These notes report only estimates from a machine-learned model of what the named methods would give, not calculations or measurements. Some random noise has been added.

As for the Ru-on-Sc substitution and the Sn-on-Sc substitution in adjacent positions in the bixbyite Sc2O3 lattice, the pairing energy (isolated neutral defects minus neutral pair, positive if bound) with surrogate HSE06 comes out at 0.9 eV.
The predicted bulk-to-interface transfer energy (dopant energy at the best interface site minus that in the semiconductor) for B substituting for Si in the interfacial region of PtGe (MnP type)/Si(001) (remark: an idealized interface), using surrogate r2SCAN, is -0.8 eV.
Using surrogate HSE06, we find that the neutral binding energy (referenced to the two isolated neutral defects, positive if pairing is favoured) for Te occupying one O site paired with Al at a site normally held by Si at nearest-neighbour distance in SiO2 (P3221) is 1.34 eV.
Here the film-substrate work of separation (including relaxation, with the impurity remaining on the surface where it is more stable) for the Bi(0001)/orthorhombic perovskite-type LaScO3(010) junction incorporating 11.5 B atoms per square nanometre (remark: this method failed a lab check: a work of adhesion's change between two substrates) is given by surrogate r2SCAN+rVV10 as about 0.73 J/m².
In surrogate HSE06, the overall cluster binding energy (all species neutral, positive when more stable than the fully separated parts) associated with the Al2V cluster in germanium is about 1.14 eV.
With surrogate r2SCAN, the work of adhesion (energy per area to part the interface into relaxed surfaces, leaving the impurity where the energy is lower) for TiN(001) on TiB(210) (FeB structure) with S at an areal density of 10.2 nm^-2 where the two meet (remark: not checked against measurements) is 0.6 J/m².
For the Ag interstitial at the RhSi/SiGe(110) interface (remark: an idealized interface), surrogate r2SCAN gives the solute segregation energy (energy with the dopant at its preferred interface site less that with it in the semiconductor) as about -2.3 eV.
